Estimates for ideal, clean interfaces

Within surrogate r2SCAN+rVV10, a film of MgCu₂(110) [Fd3̄m] on CaZn₂As₂(101̄1) [P3̄m1] (remark: this method failed a lab check: work of separation) is found to have a W_sep of 1.58 J m-2.
Ce(001) on top of NaCl(001) (rock salt type) was studied in surrogate r2SCAN+rVV10 (remark: this method failed a lab check: a work of adhesion's change between two substrates), where its W_sep equals 0.38 J m-2.
Within surrogate r2SCAN+rVV10, a film of Cu₂CdSnS₄(103) [I4̄2m] on Ca₂Ta₂O₇(100) [Fd3̄m] is found to have a W_sep of 0.74 J m-2.
Within surrogate r2SCAN+rVV10, a film of YbIn(111) [Pm3̄m] on PtTe(0001) [R3̄m] is found to have a W_sep of 1.36 J m-2.
Within surrogate r2SCAN+rVV10, Pm-3m TbZn(110) on Fm-3m HgPo(100) is found to have a W_sep of 1.88 J m-2.
a film of ThGe(100) [Fm3̄m] on IrGe₄(101̄1) [P3₁21] was studied in surrogate r2SCAN+rVV10, where its W_sep equals 2.19 J m-2.
a film of Al(100) [Fm3̄m] on LuS(100) [Fm3̄m] was studied in surrogate r2SCAN+rVV10, where its W_sep equals 1.42 J m-2.
a film of Sn(101) [I4₁/amd] on Ba₂PbO₄(110) [I4/mmm] was studied in surrogate r2SCAN+rVV10 (remark: this method failed a lab check: work of separation), where its W_sep equals 1.22 J m-2.